Surrogate-model predictions

According to estimated r2SCAN+rVV10, a LaCuOSe (101) [P4/nmm]/Ag2SO4 (001) [Fddd] junction has a work of separation (WoS) of 1.2 J m⁻².
According to estimated r2SCAN+rVV10, Al3Sc (111) deposited on tugarinovite-type MoO2 (−101) (remark: this method has passed no lab check, and failed one on pairs that react) has an interfacial cleavage energy of 2.6 J m⁻².
According to estimated r2SCAN+rVV10, Be (0001) deposited on Li-ended γ-LiAlO2-type LiAlO2 (101) (remark: this method failed a lab check: a work of adhesion's change between two substrates) has an interfacial cleavage energy of 0.7 J m⁻².
At the estimated r2SCAN+rVV10 level, a FePd (101) [P4/mmm]/HfIr3 (111) [Pm-3m] junction shows a work of separation (WoS) of 4.5 J m⁻².
According to estimated r2SCAN+rVV10, a ZrTe3 (001) [P2_1/m]/LiPb (01-12) [R-3m] junction has a work of separation (WoS) of 0.6 J m⁻².
According to estimated r2SCAN+rVV10, an In (101) [I4/mmm]/WTe2 (001) [Pmn2_1] junction has a work of separation (WoS) of 0.5 J m⁻².
According to estimated r2SCAN+rVV10, Cd (0001) deposited on SiC (10−10) (4H type) (remark: this method failed its lab check) has an interfacial cleavage energy of 1.8 J m⁻².
According to estimated r2SCAN+rVV10, a Mo3Ge (100) [Pm-3n]/NiGe (001) [Pnma] junction has a work of separation (WoS) of 3.4 J m⁻².
At the estimated r2SCAN+rVV10 level, a Li (110) [Im-3m]/HfSi (001) [Pnma] junction shows a work of separation (WoS) of 2 J m⁻².
At the estimated r2SCAN+rVV10 level, a TaNi2 (112) [I4/mmm]/NiF2 (110) [P4_2/mnm] junction (remark: this method failed a lab check: work of separation) shows a work of separation (WoS) of 1.3 J m⁻².
At the estimated r2SCAN+rVV10 level, a Tc (10-11) [P6_3/mmc]/NbAs (103) [I4_1md] junction shows a work of separation (WoS) of 3.7 J m⁻².
According to estimated r2SCAN+rVV10, a Cu3Al (001) [Pmmn]/B6P (01-12) [R-3m] junction (remark: this method failed a lab check: work of separation) has a work of separation (WoS) of 2.9 J m⁻².